Machine-learning estimates, not calculations

4H-silicon carbide, Li on the C site paired with the H interstitial (Li_C–H_i) | ML-predicted HSE06 hybrid DFT | binding energy Eb (positive = bound) for Li_C[1+] + H_i[1+] ⇌ (Li_C-H_i)[2+] 1.32 eV
HfSiO4 (I41/amd), Mn on Si's site next to Sb on Hf's site | ML-predicted HSE06 hybrid DFT | binding energy Eb (positive = bound) for Mn_Si[1+] + Sb_Hf[1+] ⇌ (Mn_Si-Sb_Hf)[2+] -0.1 eV
o-hafnium oxide (Pca21), La on the Hf site paired with the F interstitial (La_Hf–F_i) | surrogate HSE06 hybrid DFT | binding energy Eb (positive = bound) for La_Hf[1+] + F_i[1+] ⇌ (La_Hf-F_i)[2+] 1.13 eV
α-gallium nitride, Se on the N site paired with the Co interstitial (Se_N–Co_i) | estimated HSE06 hybrid DFT | binding energy Eb (positive = bound) for EF at the VBM -1.22 eV
quartz-type germanium dioxide, Mn on the Ge site paired with a missing O atom (Mn_Ge–v_O) | estimated HSE06 hybrid DFT | binding energy Eb (positive = bound) for neutral pair from neutral constituents 0.45 eV
wurtzite aluminum nitride (P63mc), Ag on the Al site paired with Zr on the Al site (Ag_Al–Zr_Al) | estimated HSE06 hybrid DFT | binding energy Eb (positive = bound) for Ag_Al[2-] + Zr_Al[1+] ⇌ (Ag_Al-Zr_Al)[1-] 1.27 eV
β-silicon nitride, La on the Si site paired with a missing N atom (La_Si–v_N) | ML-HSE06 hybrid DFT | binding energy Eb (positive = bound) for neutral pair from neutral constituents 5 eV
wurtzite zinc oxide, Sc on the Zn site paired with the H interstitial (Sc_Zn–H_i) | surrogate HSE06 hybrid DFT | binding energy Eb (positive = bound) for Sc_Zn[1+] + H_i[1+] + 2 e⁻ ⇌ (Sc_Zn-H_i)[0] -0.38 eV
cubic gallium arsenide, Ag on the Ga site paired with Ga on the As site (Ag_Ga–Ga_As) | estimated HSE06 hybrid DFT | binding energy Eb (positive = bound) for Ag_Ga[1-] + Ga_As[1-] ⇌ (Ag_Ga-Ga_As)[2-] 0.64 eV
carbon (Fd-3m), substitutional Cl impurity paired with a substitutional P impurity (Cl_C–P_C) | ML-HSE06 hybrid DFT | binding energy Eb (positive = bound) for neutral pair from neutral constituents 2.14 eV
alpha-Al2O3 (R-3c), C on O's site next to a vacancy of Al | ML-estimated HSE06 hybrid DFT | binding energy Eb (positive = bound) for C_O[3+] + v_Al[2-] ⇌ (C_O-v_Al)[1+] 6.03 eV
β-Ga2O3 (C2/m), S on O's site next to interstitial Fe | ML-predicted HSE06 hybrid DFT | binding energy Eb (positive = bound) for neutral pair from neutral constituents 0.05 eV
zinc-blende ZnTe, H interstitial paired with the Mn interstitial (H_i–Mn_i) | ML-HSE06 hybrid DFT | binding energy Eb (positive = bound) for H_i[1+] + Mn_i[0] ⇌ (H_i-Mn_i)[1+] 0.96 eV
cassiterite (tin dioxide), C on the O site paired with La on the Sn site (C_O–La_Sn) | ML-predicted HSE06 hybrid DFT | binding energy Eb (positive = bound) for EF at midgap 3.09 eV
alpha-quartz silica (P3221), missing O atom paired with the H interstitial (v_O–H_i) | estimated HSE06 hybrid DFT | binding energy Eb (positive = bound) for EF at the VBM -1.32 eV
diamond cubic silicon (Fd-3m), Fe interstitial paired with the Si self-interstitial (Fe_i–Si_i) | ML-HSE06 hybrid DFT | binding energy Eb (positive = bound) for neutral pair from neutral constituents 1.55 eV